Estimates, from a fitted model

ML-estimated thermal conductivity [W/(m K)]
AlS (aluminum sulfide): 11.6
BaZrTe3 (barium zirconium telluride): 0.53
BaPtO3 (barium platinum oxide): 4.04
Sc2TeS4: 1.90
HVB2O5 (P21/c): 8.3
NaGa2CuS4 (sodium gallium copper sulfide): 2.25
VAsO (P21/c, monoclinic): 4.54
LiCdSb0.25Sn0.75: 19.8
Lu0.3Ir0.7H1.96N0.02: 9.4
Sr4ErB3O10: 1.56
MgGeAs2 (I-42d, tetragonal): 8.3
AlAs0.2Sb0.8 (F-43m, cubic): 18.1
BaGaAsO: 2.85
SmH3 (Pnma): 4.96
Hg0.79Cd0.21Te (mercury cadmium telluride) (F-43m, cubic): 1.10
Sr0.6024Ca0.4016Mg0.982Fe0.011Mn0.003C2O6: 3.26